Estimated by a model fitted to DFT

Calculations on R3̄m RbLuSe₂(0001) on top of Fd3̄m C(110) with ML-r2SCAN+rVV10 yield an ideal work of separation (W_sep) of 0.54 J m-2.
Calculations on Pm-3m Sc3InN(100) on F-43m AgI(100) with ML-r2SCAN+rVV10 (remark: this method failed a lab check: work of separation) yield an ideal work of separation (W_sep) of 1.77 J m-2.
Calculations on P4₂/mnm TaO₂(100) on top of I4/mmm Sr₄As₂O(101) with ML-r2SCAN+rVV10 (remark: this method failed a lab check: work of separation) yield an ideal work of separation (W_sep) of 1.04 J m-2.
With ML-r2SCAN+rVV10, we obtain for R3̄c MgCO₃(101̄4) on top of I4/mmm Ca₄Bi₂O(001) an ideal work of separation (W_sep) of 0.63 J m-2.
With ML-r2SCAN+rVV10, we obtain for I41/amd MoB(001) on Fm-3m Al(100) an ideal work of separation (W_sep) of 3.26 J m-2.
Calculations on Pm3̄m ScPt(110) on top of I4/mcm V₅Si₃(110) with ML-r2SCAN+rVV10 yield an ideal work of separation (W_sep) of 3.1 J m-2.
Calculations on Fm3̄m Au(110) on top of Pm3̄m SrTl(100) with ML-r2SCAN+rVV10 yield an ideal work of separation (W_sep) of 2.68 J m-2.
With ML-r2SCAN+rVV10, we obtain for P4/mmm FeNi(001) on top of I4̄2d CuBSe₂(110) (remark: this method failed a lab check: work of separation) an ideal work of separation (W_sep) of 2.19 J m-2.
With ML-r2SCAN+rVV10, we obtain for Fd3̄m HfW₂(111) on top of Pm3̄m VIr₃(111) an ideal work of separation (W_sep) of 5.95 J m-2.
Calculations on Imm2 Cu₂SnTe₃(010) on top of Fm3̄m ZrB₁₂(110) with ML-r2SCAN+rVV10 yield an ideal work of separation (W_sep) of 1.7 J m-2.
Calculations on Pmmn Cu₃Sn(021) on top of Fm3̄m SrF₂(111) with ML-r2SCAN+rVV10 (remark: this method failed a lab check: work of separation) yield an ideal work of separation (W_sep) of 0.38 J m-2.
Calculations on P6₂22 TaGe₂(0001) on top of Fm3̄m YH₂(111) with ML-r2SCAN+rVV10 yield an ideal work of separation (W_sep) of 2.38 J m-2.